Estimates for ideal, clean interfaces

formula & theory & remark & result \\
\hline
trigonal CaI$_{2}$(0001)/tetragonal MgF$_{2}$(110) stack & ML-r2SCAN+rVV10 & - & work of interfacial separation 0.19 J/m2 \\
HfC(001)–Al(001) interface & ML-r2SCAN+rVV10 & this method has passed no lab check, and failed one on pairs that react & work of separation (WoS) 2.17 J/m2 \\